ML-r²SCAN gives Sr4Zr7Al4Rh3O14 (R-3m) a states at the Fermi level of 0.131 per eV per atom.
ML-r²SCAN gives Ca4Y2Ta6Ge3Rh3 (P4mm) a states at the Fermi level of 0.425 per eV per atom.
ML-r²SCAN predicts that Ni2Fe7ErGe9 (Pmmm, No. 47) has a states at the Fermi level of 0.337 per eV per atom.
ML-r²SCAN gives GaZr3Zn4Sc2 (P-4m2, No. 115) a states at the Fermi level of 0.560 per eV per atom.
ML-r²SCAN predicts that In2Pd5Ni (P4/mmm, No. 123) has a states at the Fermi level of 0.437 per eV per atom.
ML-r²SCAN gives Pt3Bi6Ca12O7 (P21/c, No. 14) a states at the Fermi level of 0.164 per eV per atom.
ML-r²SCAN gives In2Ga2Mg2Sr (R-3m, No. 166) a states at the Fermi level of 0.247 per eV per atom.
ML-r²SCAN+rVV10 gives Bi10La11 (I4/mmm, No. 139) a states at the Fermi level of 0.420 per eV per atom.
ML-r²SCAN gives Ba5Ca2Si22Pt6 (P4mm, No. 99) a states at the Fermi level of 0.351 per eV per atom.
ML-r²SCAN gives Au2RuSn (P4/mmm) a states at the Fermi level of 0.280 per eV per atom.
ML-r²SCAN gives Rh15Ag4Cu8TiCa2 (P4/mmm, No. 123) a states at the Fermi level of 0.90 per eV per atom.
ML-r²SCAN gives CrZrB (Pnma, No. 62) a states at the Fermi level of 0.499 per eV per atom.